Surrogate-model predictions

monoclinic HfO2 (P2_1/c, no. 14), substitutional carbon on the hafnium site neighboring substitutional tin on the hafnium site | ML-estimated HSE06 | pairing energy (C_Hf (q = -2) + Sn_Hf (q = -2) → (C_Hf-Sn_Hf) (q = -4), energy released on pairing): 0.49 eV